Zn(0001) on Ni2Si(101) (Co2Si structure) / ML-r2SCAN+rVV10 (remark: this method failed a lab check) / interfacial work of separation: 2.37 J m-2
silver (Ag), isolated Sr solute atom / ML-DFT-r2SCAN / solution energy relative to the elemental solute: 0.23 eV
AgMgVO4 (Pnma), Mo on V's site / ML-r2SCAN with HSE06 band edges (remark: further charges may be stable) / ε(+/0) − E_v: 2.98 eV
I4₁md TaAs (101)/Pnma Ca₃SiO (100) / ML-r2SCAN+rVV10 (remark: this method failed a lab check) / interfacial work of separation: 1.65 J m-2
monolayer SnS on ZrC(100) / ML-r2SCAN+rVV10 with HSE06 band edges (remark: this method failed a lab check) / E_c − E_F at the interface: 1.19 eV
Fe6GeAs6Rh9 (Fddd) / ML-DFT-r2SCAN / estimated electronic band gap: 0.00 eV
TaAsB4 (P6/mmm), (0001) surface / ML-DFT-r2SCAN / workfunction: 5.19 eV
ZrS₃ monolayer/Pb (100) / ML-r2SCAN+rVV10 with HSE06 band edges (remark: this method failed a lab check) / E_c − E_F at the interface: 0.08 eV
BiOBr monolayer/Ti (0001) / ML-r2SCAN+rVV10 with HSE06 band edges (remark: this method failed a lab check) / E_c − E_F at the interface: -0.28 eV
melt-quenched amorphous Al₀.₈₈B₀.₀₆Na₀.₀₆O₁.₄₄ / ML-r2SCAN with HSE06's shift (remark: a learned potential made the glass; this method failed a lab check) / estimated optical gap E_opt from Tauc extrapolation: 5.56 eV
Ag₂ZnSnTeS₃ (Cm, no. 8) / ML-r2SCAN+rVV10 (remark: without LO-TO splitting) / ω_max(Γ): 337 cm^-1
Be2PN3 (Imm2), temperature: 300 / ML-DFT-r2SCAN / directionally averaged lattice thermal conductivity κ_l at 300 K for a monoisotopic composition (Peierls–Boltzmann equation, r2SCAN): 200 W m-1 K-1
Nb27Ga3TcGeN16 (P4/mmm) / ML-DFT-r2SCAN / bulk modulus K: 258 GPa
TiMn₃P₂ (C2/m, no. 12) / ML-DFT-r2SCAN / estimated electronic band gap: 0.00 eV
NaSbO₃/SrGeO₃ heterojunction (substrate: SrTiO₃(001)) / an ML model of a dielectric-dependent hybrid+SOC (remark: this method failed a lab check) / VBO (first layer − the second layer): -0.93 eV
Li2Sn2Te3 (P-3m1), temperature: 300 / ML-r2SCAN+rVV10 / directionally averaged lattice thermal conductivity κ_l at 300 K for a monoisotopic composition (Peierls–Boltzmann equation, r2SCAN): 1.02 W m-1 K-1